Properties predicted by machine learning for possibly hypothetical materials (not simulated directly)

Calculations on a neutral O vacancy in Sn2Ge3O8 (space group C2/m) (O-rich) with ML-r²SCAN yield a formation energy of 4.2 eV.